Surrogate-model predictions

crystal; theory; remark; work of separation [J/m²]
cubic Co(111) on cubic NbRh3(110); ML-r²SCAN+rVV10; -; 4.13
hexagonal Cr2AlC(10-10) on orthorhombic SrN6(011); ML-r²SCAN+rVV10; this method failed a lab check: work of separation; 0.55
Pmmn TaNi3(100) on P21/m TaS3(10-1); ML-r²SCAN+rVV10; -; 1.5
tetragonal CuAl2(110) on rhombohedral KLaTe2(01-12); ML-r²SCAN+rVV10; this method failed a lab check: work of separation; 0.82
Pm-3m ScAl3(110) on F-43m LiAlSi(110); ML-r²SCAN+rVV10; this method failed a lab check: work of separation; 1.98
rhombohedral RbDyO2(10-11) on tetragonal MgGeP2(110); ML-r²SCAN+rVV10; -; 0.82
hexagonal NdGa2(0001) on cubic SrO(100); ML-r²SCAN+rVV10; this method failed a lab check: work of separation; 1.07
Fm-3m La(111) on P63/m Si3N4(0001); ML-r²SCAN+rVV10; this method failed a lab check: work of separation; 3.61
RuAl(110) on BiOCl(001) (matlockite structure); ML-r²SCAN+rVV10; this method failed a lab check: a work of adhesion's change between two substrates; 0.51
tetragonal InGaAs2(001) [zincblende (100)] on orthorhombic OsP2(101); ML-r²SCAN+rVV10; -; 1.7
tetragonal PtS(101) on trigonal SrMg2N2(10-11); ML-r²SCAN+rVV10; -; 1.28
rhombohedral HgIn(01-12) on tetragonal Y2BiO2(101); ML-r²SCAN+rVV10; -; 0.92
Cmmm Ta5B6(111) on Pnma PtSi(011); ML-r²SCAN+rVV10; -; 3.07
hexagonal Re(10-10) on tetragonal GeO2(100); ML-r²SCAN+rVV10; this method failed a lab check: work of separation; 3.48
hexagonal Si3N4(10-10) on trigonal CaI2(0001); ML-r²SCAN+rVV10; -; 0.25
orthorhombic CdP2(100) on tetragonal MgAs4(100); ML-r²SCAN+rVV10; -; 0.82
Be(0001) deposited on CaF2(110); ML-r²SCAN+rVV10; this method failed a lab check: a work of adhesion's change between two substrates; 0.35
hexagonal Ru(10-11) on cubic MgS(100); ML-r²SCAN+rVV10; this method failed a lab check: work of separation; 1.75
monoclinic Pt5Se4(001) on rhombohedral KNdTe2(10-14); ML-r²SCAN+rVV10; this method failed a lab check: work of separation; 0.85
C2/m Ni3Sn4(100) on R-3m LiRhO2(0001); ML-r²SCAN+rVV10; this method failed a lab check: work of separation; 1.47
Cmc21 Y3GaO6(110) on I4/mmm Bi2O2Te(112); ML-r²SCAN+rVV10; -; 1.12
hexagonal WC(10-10) on orthorhombic ZnSb(010); ML-r²SCAN+rVV10; this method failed a lab check: work of separation; 1.62
cubic Ba3SnO(110) on cubic Pd16S7(110); ML-r²SCAN+rVV10; -; 1.8
cubic Cu(100) on orthorhombic NiSb2(010); ML-r²SCAN+rVV10; -; 1.93
monoclinic MgV2O6(001) on orthorhombic PbBr2(101); ML-r²SCAN+rVV10; -; 0.25
trigonal Ti2O(0001) on hexagonal CoSn(0001); ML-r²SCAN+rVV10; -; 5.23
hexagonal VB2(10-12) on cubic Au(111); ML-r²SCAN+rVV10; -; 2.9
Pm-3m TmIn3(100) on Pm-3m TbZn(100); ML-r²SCAN+rVV10; -; 2.39
hexagonal Ru(10-10) on cubic AuZn(100); ML-r²SCAN+rVV10; -; 3.79
Fddd TiSi2(001) on Pnma PdSi(101); ML-r²SCAN+rVV10; -; 2.81
P63/mmc GaS(0001) on R-3m RbDyO2(0001); ML-r²SCAN+rVV10; -; 0.22
cubic TiN(100) on rhombohedral NaYS2(0001); ML-r²SCAN+rVV10; this method failed a lab check: work of separation; 0.32